ML-r²SCAN+rVV10 with HSE06 band edges gives Cmce P (010) on Cc Cu2GeSe3 (010) a valence offset (film less substrate) of 0.48 eV.
ML-r²SCAN+rVV10 with HSE06 band edges predicts that F-43m GaSb (110) on Pnma LaYO3 (001), coincidence cell 2 has a valence offset (film less substrate) of 3.08 eV.
ML-r²SCAN+rVV10 with HSE06 band edges predicts that Pnnm RuSb2 (110) on P6_3/mmc WSe2 (0001) has a valence offset (film less substrate) of 0.09 eV.
ML-r²SCAN+rVV10 with HSE06 band edges predicts that P2_12_12_1 BeO2H2 (001) on Pn-3m Cu2O (110) has a valence offset (film less substrate) of -4.18 eV.
ML-r²SCAN+rVV10 with HSE06 band edges gives Pnma LaLuO3 (111) on P6_3mc YN (10-10) a valence offset (film less substrate) of -1.98 eV.
ML-r²SCAN+rVV10 with HSE06 band edges gives F-43m LiAlSi (110) on Fm-3m NaI (110), coincidence cell 2 a valence offset (film less substrate) of 2.95 eV.
ML-r²SCAN+rVV10 with HSE06 band edges predicts that Pm-3m Ca3PN (100) on P6_3mc CdSe (11-20) has a valence offset (film less substrate) of 1.44 eV.
ML-r²SCAN+rVV10 with HSE06 band edges predicts that P-3m1 CaI2 (0001) on R-3m B6P (10-11) has a valence offset (film less substrate) of 0.09 eV.